YGeAsSe (space group P3m1) was studied in ML-r²SCAN+rVV10 and r²SCAN, where its maximum k_t² equals 1.4 %.
Within ML-r2SCAN meta-GGA, Ca₅Y₁₀Sc₁₂Zn₃ (space group P2/m) (remark: probably metallic, and in good metals electrons carry most of the heat) is found to have a minimum lattice thermal conductivity κ_min of 0.56 W/m-K.
Pb₆ScCr(BO₃)₆ (space group R-3) was studied in ML-r²SCAN+U, where its splitting between the top valence band and the next same-spin band equals 0.03 eV.
Within ML-r²SCAN shifted to the HSE06 gap, LiIn2AgS4 (space group P2/m) is found to have a lowest photon energy with direct absorption coefficient α_dir ≥ 1 μm⁻¹ of 1.9 eV.
Within ML-r²SCAN and HSE06, Pb₂Cu(SeO₃)₃ (space group P-1) is found to have an ionic contribution to the dielectric constant of 12.
ScTe3 (space group Cmcm) was studied in ML-r²SCAN+rVV10, where its electronic DOS at the Fermi energy equals 0.23 per eV per atom.
Within ML-r2SCAN meta-GGA, URu₃Si₂ (space group P6/mmm) is found to have a spectral reflectance R(λ) at 650 nm of 57 %.
Within ML-r2SCAN meta-GGA, Tc₅BeSi₂ (space group I4/mcm) is found to have an atomization energy per atom of 5.9 eV/atom.